Estimates for ideal, clean interfaces

Compound; Functional; Remark; Work of separation [J/m²]
anti-ThCr2Si2-type Gd2BiO2(103)/cubic AlP(110) interface; estimated r2SCAN+rVV10; this method failed a lab check: work of separation; 1.12